A machine-learned model estimated all of the following values to approximate the stated functional; they are not calculations or measurements. Some random noise has been added.

Note that the estimated r2SCAN segregation energy per atom (most stable interface position minus a position inside the semiconductor) for a single Cr interstitial at the interface that SiGe(001) forms with amorphous Ti0.6Zn0.4O1.6 (remark: an idealized interface; a learned potential made the glass) is about -1.07 eV.
In estimated r2SCAN, the interface segregation energy (referenced to the dopant inside the semiconductor, negative if the best interface site attracts it) associated with the F interstitial sitting between the ScB12 (relaxed from COD 1511397) film and the Si(001) surface (remark: an idealized interface) is -1.73 eV.
The value we adopt for the estimated r2SCAN interfacial segregation energy of an interface between Zr2Si and SiGe(110) containing substitutional Mg on the Si site (remark: an idealized interface) is about -2.05 eV.
Within the estimated r2SCAN approximation, the interfacial segregation energy (energy at the preferred interface site, taking the semiconductor interior as zero) for a single Ta interstitial at the junction of ScSi (CrB type) and Si(111) (remark: an idealized interface) takes the value -2.1 eV.
The short answer is that the estimated r2SCAN segregation energy for substitutional Ga on the Si site at the interface between V3Si (A15) and SiGe(110) (remark: an idealized interface) is about -0.4 eV.
Here the segregation energy (minimum dopant energy over interface sites minus its energy within the semiconductor) for one Mn atom in an interstitial position sitting between the Ga film and the Si(111) surface (remark: an idealized interface) is given by estimated r2SCAN as -1.8 eV.
Entry for an interstitial Li atom at the interface that Si(110) forms with Mo3Si (A15) (remark: an idealized interface): estimated r2SCAN dopant segregation energy (best interface site relative to the semiconductor interior, negative if the interface is preferred) = about -0.6 eV.
Estimated r2SCAN predicts the interfacial segregation energy (energy at the preferred interface site, taking the semiconductor interior as zero) for a single Cr interstitial at an interface site in the NiSi/SiGe(001) stack (remark: an idealized interface) to be -2.5 eV.
The segregation energy obtained with estimated r2SCAN for Se at a site normally held by Si in the interfacial region of amorphous Hf0.7Ga0.3O1.85/SiGe3(001) (remark: an idealized interface; a learned potential made the glass) is about -1.1 eV.
Our estimated r2SCAN estimate of the interface segregation energy (referenced to the dopant inside the semiconductor, negative if the best interface site attracts it) for one vanadium atom in an interstitial position placed at the amorphous Al0.6Si0.4O1.7-on-Si(001) interface (remark: an idealized interface; a learned potential made the glass) is about 0.0 eV.
The estimated r2SCAN number for the segregation energy (minimum dopant energy over interface sites minus its energy within the semiconductor) of a single Cr interstitial at an interface site in the TiGe2/Si(111) stack (remark: an idealized interface) is about -1.99 eV.
The estimated r2SCAN functional places the best-site segregation energy (interface minus semiconductor interior) for interstitial B at the plane of contact between Mg and Si(001) (remark: an idealized interface) at about -2.52 eV.
